Estimates from a network trained on simulations for possibly hypothetical materials.

ML-DFT-r2SCAN run on Ti3ZrO8 (space group Immm), point defect V_O^{0} finished: vacancy-induced Δμ_tot = 0.048 μB
ML-DFT-r2SCAN run on In2Po2O7 (space group Fd-3m), point defect V_O^{0} finished: vacancy-induced Δμ_tot = -0.005 μB
ML-DFT-r2SCAN run on Hf15N16 (space group Fmmm), point defect V_N^{0} finished: vacancy-induced Δμ_tot = 0.000 μB
ML-DFT-r2SCAN run on Ti6Sn2C (space group Fm-3m), point defect V_C^{0} finished: vacancy-induced Δμ_tot = 0.012 μB
ML-DFT-r2SCAN run on Ta2MoN5 (space group Pnma), neutral N vacancy finished: vacancy-induced Δμ_tot = 0.006 μB
ML-DFT-r2SCAN run on Yb8Hf4Ga3Sn (space group P4/mmm), point defect V_Ga^{0} finished: vacancy-induced Δμ_tot = 0.007 μB
ML-DFT-r2SCAN run on GeCu4Ag (space group Cmmm), point defect V_Cu^{0} finished: vacancy-induced Δμ_tot = 0.002 μB
ML-DFT-r2SCAN run on HfSnO4 (space group P-1), point defect V_O^{0} finished: vacancy-induced Δμ_tot = 0.001 μB
ML-DFT-r2SCAN run on Bi2SeS2 (space group I41/acd), neutral S vacancy finished: vacancy-induced Δμ_tot = -0.001 μB
ML-DFT-r2SCAN run on Nd7ErGa36Fe2 (space group P4/m), point defect V_Fe^{0} (remark: 4f moments left out) finished: vacancy-induced Δμ_tot = 1.130 μB
ML-r²SCAN+rVV10 run on Cs10Cu5ZrNb4Te20 (space group Fdd2), neutral Cu vacancy finished: vacancy-induced Δμ_tot = -0.010 μB
ML-HSE06+D3 run on Sr3Bi2S6 (space group R-3m), point defect V_S^{0} finished: vacancy-induced Δμ_tot = -0.001 μB
ML-DFT-r2SCAN run on Hf3Sc8InCo4 (space group Fm-3m), point defect V_Co^{0} finished: vacancy-induced Δμ_tot = 0.837 μB
ML-DFT-r2SCAN run on Sr4Ga2N (space group I41/amd), point defect V_N^{0} finished: vacancy-induced Δμ_tot = -0.006 μB
ML-DFT-r2SCAN run on La2PdO4 (space group P4/ncc), point defect V_O^{0} finished: vacancy-induced Δμ_tot = 0.000 μB
ML-DFT-r2SCAN run on Ge2PS (space group Pnma), point defect V_S^{0} finished: vacancy-induced Δμ_tot = 0.000 μB
ML-DFT-r2SCAN run on AgMnTeO6 (space group P-31c), point defect V_O^{0} finished: vacancy-induced Δμ_tot = 0.242 μB
ML-r²SCANh run on Sr5Ge2S2 (space group P-1), neutral S vacancy finished: vacancy-induced Δμ_tot = 0.002 μB
ML-DFT-r2SCAN run on CrF (space group P-6m2), point defect V_F^{0} finished: vacancy-induced Δμ_tot = 0.263 μB
ML-DFT-r2SCAN run on Be5Co6Cu12Pd13 (space group P4/mmm), neutral Co vacancy finished: vacancy-induced Δμ_tot = -0.540 μB
ML-r²SCAN+rVV10 run on Na2SnSe3 (space group Cc), neutral Se vacancy finished: vacancy-induced Δμ_tot = 0.002 μB
ML-DFT-r2SCAN run on CsAg3Al4O12 (space group Im-3), point defect V_O^{0} finished: vacancy-induced Δμ_tot = -0.022 μB
ML-r²SCAN+rVV10 run on CsDyZnS3 (space group P21/c), point defect V_S^{0} (remark: 4f moments left out) finished: vacancy-induced Δμ_tot = 0.002 μB
ML-DFT-r2SCAN run on KRb7Bi3Te3 (space group R3), point defect V_Te^{0} finished: vacancy-induced Δμ_tot = 0.001 μB